| Crystal | Space group | Functional | Remark | Result |
|---|---|---|---|---|
| a-SiO2/a-HfO2 interface with Ga–Pr oxide interlayer (cation ratio 75:25) | - | ML-DFT (r2SCAN) | a learned potential made the glass; this method failed a lab check; the HfO2 is largely crystalline | threshold voltage shift -0.14 V |
| triclinic BaCu4Se3 | P-1, No. 2 | ML-r2SCAN+rVV10 | - | isotopically pure average lattice thermal conductivity at 300 K (r2SCAN, BTE) 0.8 W/m·K |